Estimated by a model fitted to DFT

estimated r2SCAN+rVV10 predicts that praseodymium dihydride (111) (Fm-3m)/cobalt disilicide (111) (Fm-3m) has a work of separation (WoS) of 2.94 J/m².